Machine-learning estimates for possibly hypothetical materials (not simulated directly)

Within ML-r2SCAN with HSE06's shift, a-Ta2O5-TiO2-SiO2-Ga2O3 (molar ratio 61.2:19.8:14.9:4.1) (remark: a learned potential made the glass; this method failed a lab check) is found to have a predicted Tauc optical gap of 4.55 eV.
a-Ta2O5-Ga2O3-Al2O3 (molar ratio 86:10:4) was studied in ML-r2SCAN with HSE06's shift (remark: a learned potential made the glass; this method failed a lab check), where its predicted Tauc optical gap equals 4.72 eV.
a-Te39Ga32S19Ag10 was studied in ML-r2SCAN with HSE06's shift (remark: a learned potential made the glass; this method failed a lab check), where its predicted Tauc optical gap equals 0.94 eV.
a-HfO2-BaO-WO3 (molar ratio 51:27:22) was studied in ML-r2SCAN with HSE06's shift (remark: a learned potential made the glass; this method failed a lab check), where its predicted Tauc optical gap equals 4.50 eV.
a-Se92S8 was studied in ML-r2SCAN with HSE06's shift (remark: a learned potential made the glass; this method failed a lab check), where its predicted Tauc optical gap equals 1.51 eV.
Within ML-r2SCAN with HSE06's shift, a-HfO2-B2O3 (molar ratio 91.3:8.7) (remark: a learned potential made the glass; this method failed a lab check) is found to have a predicted Tauc optical gap of 5.54 eV.
Within ML-r2SCAN with HSE06's shift, amorphous Zr71Zn29 oxide (remark: a learned potential made the glass; this method failed a lab check) is found to have a predicted Tauc optical gap of 5.01 eV.
Within ML-r2SCAN with HSE06's shift, amorphous Zr61Si34Hf5 oxide (remark: a learned potential made the glass; this method failed a lab check) is found to have a predicted Tauc optical gap of 5.38 eV.
Within ML-r2SCAN with HSE06's shift, amorphous B68Lu32 oxide (remark: a learned potential made the glass; this method failed a lab check) is found to have a predicted Tauc optical gap of 6.63 eV.
Within ML-r2SCAN with HSE06's shift, a-Y2O3-HfO2-ZrO2 (molar ratio 36.1:46.3:17.7) (remark: a learned potential made the glass; this method failed a lab check) is found to have a predicted Tauc optical gap of 5.38 eV.
Within ML-r2SCAN with HSE06's shift, a-Se74Sn11As10Ge5 (remark: a learned potential made the glass; this method failed a lab check) is found to have a predicted Tauc optical gap of 1.39 eV.
a-Ta2O5-Nb2O5-Al2O3-La2O3 (molar ratio 73:12:11:4) was studied in ML-r2SCAN with HSE06's shift (remark: a learned potential made the glass; this method failed a lab check), where its predicted Tauc optical gap equals 4.56 eV.
a-Te46S44Ta10 was studied in ML-r2SCAN with HSE06's shift (remark: a learned potential made the glass; this method failed a lab check), where its predicted Tauc optical gap equals 0.77 eV.
a-Ti0.85Zr0.15O1.66N0.23 was studied in ML-r2SCAN with HSE06's shift (remark: a learned potential made the glass; this method failed a lab check), where its predicted Tauc optical gap equals 3.53 eV.
Within ML-r2SCAN with HSE06's shift, a-SnO2-ZrO2-GeO2 (molar ratio 51:27:22) (remark: a learned potential made the glass; this method failed a lab check) is found to have a predicted Tauc optical gap of 3.42 eV.
Within ML-r2SCAN with HSE06's shift, a-Ba32As28Sb20Ta20 (remark: a learned potential made the glass; this method failed a lab check) is found to have a predicted Tauc optical gap of 1.80 eV.
amorphous Si82B18 oxynitride with 50% N was studied in ML-r2SCAN with HSE06's shift (remark: a learned potential made the glass; this method failed a lab check), where its predicted Tauc optical gap equals 5.05 eV.
Within ML-r2SCAN with HSE06's shift, amorphous In43Sn33Zn24 oxide (remark: a learned potential made the glass; this method failed a lab check) is found to have a predicted Tauc optical gap of 2.06 eV.
a-HfO2-GeO2 (molar ratio 54:46) was studied in ML-r2SCAN with HSE06's shift (remark: a learned potential made the glass; this method failed a lab check), where its predicted Tauc optical gap equals 5.11 eV.
a-S63Sb25Se12 was studied in ML-r2SCAN with HSE06's shift (remark: a learned potential made the glass; this method failed a lab check), where its predicted Tauc optical gap equals 1.61 eV.
Within ML-r2SCAN with HSE06's shift, a-TiO2-WO3-Nb2O5-SiO2 (molar ratio 47:30.6:9.3:13.1) (remark: a learned potential made the glass; this method failed a lab check) is found to have a predicted Tauc optical gap of 4.09 eV.
Within ML-r2SCAN with HSE06's shift, amorphous Si87B9Na4 oxide (remark: a learned potential made the glass; this method failed a lab check) is found to have a predicted Tauc optical gap of 7.91 eV.
a-Al0.66Si0.28Hf0.06O0.89N0.52 was studied in ML-r2SCAN with HSE06's shift (remark: a learned potential made the glass; this method failed a lab check), where its predicted Tauc optical gap equals 4.72 eV.
Within ML-r2SCAN with HSE06's shift, a-HfO2-MgO-Y2O3 (molar ratio 83.7:14.3:2) (remark: a learned potential made the glass; this method failed a lab check) is found to have a predicted Tauc optical gap of 5.54 eV.